Calculated results with some random noise added

| Formula | Symmetry | System | Theory | Remark | Result |
|---|---|---|---|---|---|
| diamond cubic silicon | - | gold–manganese complex (Au_Si–Mn_i) | approximate HSE06 | - | transition level above valence band (0/-1) 0.86 eV |
| monoclinic HfO2 | P21/c | S on O's site next to a vacancy of Hf | approximate HSE06 | S_O–v_Hf(0) can rearrange into a lower defect; S_O–v_Hf can rearrange into a lower defect; the host may rearrange around v_Hf(0) | binding energy (positive if they attract) (S_O(0) + v_Hf(0) → S_O–v_Hf(0)) 7.26 eV |
| sapphire (alumina) | - | zirconium–zirconium complex (Zr_Al–Zr_Al) | approximate HSE06 | - | transition level above valence band (+2/+1) 5.09 eV |